Approximate values from a learned model for known or invented materials (not calculations).

(001) monoclinic Ta₂Ge₃B₅ surface (C2/m)
functional: ML-r2SCAN
electron work function: 5.1 eV

AgTl4Se8 (C2/m), (22-3) surface
functional: ML-r2SCAN
electron work function: 4.9 eV

(101̄7) rhombohedral intermetallic Ta₂Cu₄PtSn surface (R3̄m)
functional: ML-r2SCAN
electron work function: 4.7 eV

Zn7In8Ga12Ag (C2/m), (11-2) surface
functional: ML-r2SCAN
electron work function: 4.1 eV

rhombohedral Pd₂₀Sb₇ (palladium antimonide) (R3̄), (0001)-oriented surface
functional: ML-r2SCAN
electron work function: 4.6 eV

orthorhombic Sc₅Rh₂Ge₄ (scandium rhodium germanide) (Pbam), (010)-oriented surface
functional: ML-r2SCAN
electron work function: 4.0 eV

Cd2O(O2) (R-3m), (10-17) surface
functional: ML-r2SCAN
electron work function: 5.5 eV

NpCrSi5Ru2 (P-4m2), (114) surface
functional: ML-r2SCAN
electron work function: 4.3 eV